Rough figures, taken from calculations and perturbed at random.

Evaluating the metastable transition level below conduction band (+2/+1) for the gallium-vacancy pair (Ga_Al–V_O) in theta-Al2O3 (remark: Ga_Al–v_O(+2) has rearranged away from the named sites) with approximate HSE gives 3.26 eV.
Estimated upper bound on the migration barrier (in all three dimensions) for migration of the vanadium interstitial in hexagonal La2O3 (P-3m1, No. 164, q = +2, unpaired electrons: 3) (remark: The lowest form's or the saddle's largest moves, in the smaller cell and then in HSE06, add up to over 0.8 Å, so HSE06's value is less sure) (approximate r²SCAN): about 3.06 eV.
What does approximate HSE give for the transition level above valence band (0/-2) of the aluminum-vacancy pair (Al_Ga–V_Ga) in InGaZnO4 (P2/m, No. 10, ordered arrangement of the alloy atoms) (remark: the host may rearrange around Al_Ga–v_Ga(0); Al_Ga–v_Ga can rearrange into a lower defect)? 1.0 eV.
For the conduction offset (film less substrate) for CaWO4(001) (I41/a) covered by ZrO2(001) (P42/nmc), the approximate r2SCAN+rVV10 with HSE06 band edges value is -0.1 eV.
The approximate r²SCAN functional places the transition level above valence band (-1/-2) for Al on Sn's site next to Al on Sn's site in rutile SnO2 (P42/mnm) at about 1.47 eV.
Density functional theory with approximate r²SCAN puts the energy relative to the main interface site (in place of N, in the interior of GaN) for As_N at the Al0.25Ga0.75N/GaN(0001) interface (2.85×10¹⁴ atoms/cm²) at 0.0 eV.
Question: For SiO2(10-10) (P3221) covered by Ca3V2O8(100) (C2/m), what is the valence offset (film less substrate) in approximate r2SCAN+rVV10 with HSE06 band edges? Answer: 1.32 eV.
Checked the approximate HSE transition level above valence band (+2/0) for C on B's site next to interstitial H in h-BN (P63/mmc) and got about 1.52 eV.
